Rough figures, taken from calculations and perturbed at random.

If you need the segregation energy from bulk GaN for Bi substituting for N at the AlN/GaN(0001) heterointerface (2.85·10¹⁴ at./cm²), approximate hybrid DFT (HSE06) gives about -0.03 eV.
The short answer is that the approximate hybrid DFT (HSE06) segregation energy from bulk In0.5Ga0.5P for Te in place of As or P at the interface of In0.5Ga0.5P on GaAs(001) (1.56×10¹⁴ per cm²) is -0.07 eV.
Question: For the Si0.75Ge0.25/Si(001) interface containing Li interstitials (1.69·10¹⁴ at./cm²) (remark: the alloy is an ordered stand-in), what is the solute segregation energy ΔE_seg referenced to a bulk-like site in Si in approximate DFT (r2SCAN)? Answer: about -0.07 eV.
For Sb in place of As at the interface of In0.25Ga0.75As on GaAs(001) (0.78×10¹⁴ per cm²), we find the approximate DFT (r2SCAN) segregation energy from bulk In0.25Ga0.75As to be -0.05 eV.
Using approximate hybrid DFT (HSE06), we find that the segregation energy from bulk GaN for Te substituting for N at the AlN/GaN(0001) heterointerface (2.85·10¹⁴ at./cm²) is 0.0 eV.
For a substitutional Sn impurity (Al or Ga site) at the AlAs/GaAs(001) interface (1.56·10¹⁴ at./cm²), approximate DFT (r2SCAN) gives the segregation energy from bulk AlAs as 0.0 eV.
According to approximate DFT (r2SCAN), the solute segregation energy ΔE_seg referenced to a bulk-like site in Ge for Se_Ge or Se_Si at the Ge/Si(111) interface (1.95·10¹⁴ at./cm²) equals -0.13 eV.
Q: What is the approximate hybrid DFT (HSE06) segregation energy from bulk Si0.75Ge0.25 for Li as an interstitial at the interface of Si on Si0.75Ge0.25(001) (1.66×10¹⁴ per cm²) (remark: the alloy is an ordered stand-in)? A: -0.1 eV.
Here the segregation energy from bulk In0.5Al0.5As for substitutional Si on the Al, Ga or In site at the In0.5Al0.5As/In0.5Ga0.5As(001) heterointerface (1.44·10¹⁴ at./cm²) is given by approximate DFT (r2SCAN) as -0.2 eV.
According to approximate hybrid DFT (HSE06), the solute segregation energy ΔE_seg referenced to a bulk-like site in Si for O as an interstitial at the interface of Si0.75Ge0.25 on Si(001) (1.69×10¹⁴ per cm²) (remark: the alloy is an ordered stand-in; a nearly equal site gives another shift) equals -0.01 eV.
The value we adopt for the approximate hybrid DFT (HSE06) segregation energy from bulk Al0.5Ga0.5As of the fluorine interstitial at the interface between Al0.5Ga0.5As and the GaAs(001) substrate (1.56·10¹⁴ at./cm²) is about -0.07 eV.
The approximate hybrid DFT (HSE06) number for the segregation energy from bulk GaAs of a substitutional Mg impurity (Al or Ga site) at the Al0.5Ga0.5As/GaAs(001) interface (1.56·10¹⁴ at./cm²) is -0.04 eV.
